Machine-learning estimates, not calculations

| crystal | functional | remark | interfacial work of separation [J m-2] |
|---|---|---|---|
| HfZrO4(001) [P-1] [baddeleyite (001)] grown on Bi2TeO5(100) [Aem2] | ML-estimated r2SCAN+rVV10 | - | 1.01 |
| VH2(110) [Fm-3m] grown on SnO(001) [P4/nmm] | ML-estimated r2SCAN+rVV10 | this method failed a lab check: work of separation | 0.74 |